# Machine-learning estimates for materials that may not exist (not simulated directly)

compound	symmetry	case	method	remark	result
amorphous In8Ge5Te87	-	-	ML-r2SCAN	a learned potential made the glass	static k value 36.2
strontium manganese ruthenium oxide (Sr3MnRuO6)	C2/c, no. 15	neutral Sr vacancy (V_{Sr}), Sr-rich	ML-r²SCAN+U	-	E_f 5.10 eV
Ca3BiP	P4/mbm	-	ML-r²SCAN+rVV10	-	predicted Eg 0.66 eV
FrBa3LiCaCdTe6	C2, no. 5	-	ML-r²SCAN+rVV10	-	modulus of rigidity 14.2 GPa
Al0.25Ga0.75As/In0.0625Al0.5625Ga0.375As0.875P0.125 heterojunction (substrate: GaAs(001))	-	-	ML-HSE06 + SOC	this method failed a lab check	CBO (second layer relative to the first layer) 0.10 eV
LiAs3O4·2H2O	C2/c, no. 15	-	ML-r²SCAN+rVV10	-	modulus of rigidity 11.5 GPa
Lu3Ir2Cd	P4/mmm	(001) surface	an ML model of the study of adsorption in HSE06+D4 (starting from r²SCAN's structures)	-	energy of adsorption of NH3 from the D4-corrected HSE06 hybrid functional -1.03 eV
Ba3ZnAs2O9	C2	-	ML-r²SCAN+U	-	me* 0.43 m_0
P21/c La2Si2O7(011) on R-3 MgTiO3(01-12)	-	-	ML-r²SCAN+rVV10 with HSE06 band edges	-	VBO (film relative to the substrate) 0.06 eV
BiCl2F	Immm, no. 71	-	ML-r²SCAN+D4	-	modulus of rigidity 13.4 GPa
magnesium aluminum telluride (Mg4Al2Te7)	Cc, no. 9	Mg on the Al site (Mg_{Al})	ML-DD-RSH-CAM	further charges may be stable	(+/0) thermodynamic transition level above the valence band edge 0.31 eV
CaMg2V4ZnTe7	P3m1	(01-13) surface	ML-r²SCAN+rVV10	-	specific surface energy 0.67 J/m²
Si0.09375Sn0.90625/In0.3125Al0.6875As0.625Sb0.375 on CdSe0.6875Te0.3125(110)	-	-	ML-HSE06 + SOC	this method failed a lab check	VBO (first layer relative to the second layer) 0.52 eV
Ca6GeO8	R3	-	ML-r2SCAN	-	ΔHf -2.91 eV/atom
BP(001) covered by PtAl2	-	-	ML-r²SCAN with HSE06 band edges	this method failed a lab check	n-SBH 1.28 eV
FeHF2	I4/mcm, no. 140	-	ML-r2SCAN	-	predicted Eg 0.87 eV
niobium boride (Nb3B2)	P4/mbm, no. 127	-	ML-r2SCAN	-	direction-averaged coefficient of linear thermal expansion (CLTE) at 300 K 5.2 10⁻⁶/K
K7Na7SbO9	Pnnm, no. 58	(1 2 0) facet, from the bulk band edges	ML-r2SCAN	-	ionization potential (IP) 1.77 eV
glassy B–C–N (57 at.% B, 39 at.% C and 4 at.% N, mass density 2.525 g cm⁻³)	-	-	ML-r²SCAN+rVV10	a learned potential made the glass	formation energy 0.27 eV/atom
barium zinc titanium nitride (Ba2Zn2TiN4)	P42/mcm, no. 132	-	ML-r²SCAN+rVV10	-	valence-band hole effective mass 0.99 m_0
intermetallic La2AgZn3In4	P3m1, no. 156	-	ML-HSE06	-	predicted Eg 0.00 eV
intermetallic MgPdCuSn	F-43m, no. 216	-	ML-r2SCAN	-	plasma frequency 7.01 eV
H19C15N8ClO2	P21/c	-	ML-r²SCAN+rVV10	-	valence-band hole effective mass 7.8 m_0
magnesium scandium sulfide (Mg2Sc2S5)	C222, no. 21	-	ML-r²SCAN+rVV10	-	ΔHf -1.95 eV/atom